Machine-learning estimates, not calculations

Co2MnAl (100) [Fm-3m] on top of CrB (010) [Cmcm] by ML-predicted r2SCAN+rVV10 → work of separation 6.29 J/m²
Pd (110) [Fm-3m] on top of Ga2Te5 (121) [I4/m] by ML-predicted r2SCAN+rVV10 (remark: this method failed a lab check: work of separation) → work of separation 2.7 J/m²